* KDyS2(10-14) with a cubic C(110) overlayer: ML-r2SCAN+rVV10 interface dipole potential step ΔV 1.70 eV